{"formula": "Mn10AlSiNi2", "sg": "C2/m", "xc": "ML-r²SCAN", "electron-phonon resistivity at 300 K [micro-ohm cm]": 80}
{"formula": "ScTa26Zn2TcC30", "sg": "No. 157", "xc": "ML-r²SCAN", "electron-phonon resistivity at 300 K [micro-ohm cm]": 82}
{"formula": "Ba6Mg10N9", "sg": "No. 160", "xc": "ML-r²SCAN", "electron-phonon resistivity at 300 K [micro-ohm cm]": 60}
{"formula": "Cs5Th5Ti6", "sg": "P4/mmm", "xc": "ML-r²SCAN", "electron-phonon resistivity at 300 K [micro-ohm cm]": 91}
{"formula": "LaY2Mn2Ge2Sb", "sg": "No. 63", "xc": "ML-r²SCAN", "electron-phonon resistivity at 300 K [micro-ohm cm]": 130}
{"formula": "Er3CSe2", "sg": "No. 71", "xc": "ML-PBEsol", "electron-phonon resistivity at 300 K [micro-ohm cm]": 29.7}
{"formula": "Co4NiPt4", "sg": "No. 12", "xc": "ML-r²SCAN", "electron-phonon resistivity at 300 K [micro-ohm cm]": 6.5}
{"formula": "Ca2Au9Bi", "sg": "No. 162", "xc": "ML-PBEsol", "electron-phonon resistivity at 300 K [micro-ohm cm]": 34.1}
{"formula": "Ca2Ni2Ge", "sg": "No. 15", "xc": "ML-r²SCAN", "electron-phonon resistivity at 300 K [micro-ohm cm]": 36.8}
{"formula": "Ca2Ru2Al", "sg": "No. 83", "xc": "ML-r²SCAN", "electron-phonon resistivity at 300 K [micro-ohm cm]": 32.8}
{"formula": "CoV3Be5", "sg": "No. 107", "xc": "ML-r²SCAN", "electron-phonon resistivity at 300 K [micro-ohm cm]": 34.6}
{"formula": "Sc3InC", "sg": "Pm-3m", "xc": "ML-r²SCAN", "electron-phonon resistivity at 300 K [micro-ohm cm]": 44.6}